Machine-learning estimates, not calculations

estimated HSE06 predicts that Li in place of one Hf atom next to P substituting for Hf in HfO2 [Pca21] (remark: shallow levels aren't counted) has a thermodynamic charge transition level (-2/-4) from the valence band of 4.72 eV. ML-estimated HSE06 predicts that a nearest-neighbor pair of copper on the zirconium site and aluminum on the zirconium site in monoclinic ZrO2 (remark: shallow levels aren't counted) has a transition level above valence band (+1/0) of 0.51 eV.